Surrogate-model predictions

Crystal, Symmetry, Case, Theory, Remark, Result
monoclinic hafnia, "P2_1/c, No. 14", (Ni_i + Cu_i) complex, ML-hybrid DFT (HSE06), shallow levels aren't counted, (2+/+) charge transition level above the VBM 2.96 eV
α-aluminum oxide, "R-3c, No. 167", (Va_O + Li_Al) complex, ML-hybrid DFT (HSE06), shallow levels aren't counted, (+/0) charge transition level above the VBM 0.75 eV